crystal  theory  electron barrier from KCl into FeP₂ [eV]
FeP₂ (010) [Pnnm]/KCl (100) [Fm3̄m] heterostructure, fit 2  ML-r2SCAN+rVV10 with HSE06 band edges  -3.65